Surrogate-model predictions

With surrogate HSE06, we obtain for a V_Zr vacancy beside Si at an O site in baddeleyite (ZrO2) (remark: shallow levels aren't counted) a depth of the -1/-2 level below the CBM of 1.65 eV. With ML-HSE06, we obtain for an interstitial N atom and one Sc atom in place of a host La atom on neighbouring sites in hexagonal La2O3 in P-3m1 (remark: shallow levels aren't counted) a ε(+2/+1) measured down from the conduction band edge of 3.28 eV. Calculations on the first-neighbour pair formed by In at a site normally held by Ge and the Li_i defect in alpha-quartz GeO2 in P3121 with ML-HSE06 (remark: shallow levels aren't counted) yield a depth of the +1/0 level below the CBM of 4.9 eV. Calculations on a vacancy on the N site paired with a Ga_i interstitial in wurtzite GaN with ML-estimated HSE06 (remark: shallow levels aren't counted) yield an energy of the +4/+3 transition below the conduction band bottom of 2.33 eV. Calculations on the F_Sb-Sc_Ga pair in cubic GaSb with ML-predicted HSE06 (remark: shallow levels aren't counted) yield a E_C − ε(+1/0) of 0.54 eV. Calculations on the 1NN complex of the C_O substitutional defect with the Fe-on-Ga substitution in β-Ga2O3 with ML-HSE06 (remark: shallow levels aren't counted) yield a ε(0/-1) measured down from the conduction band edge of 0.59 eV.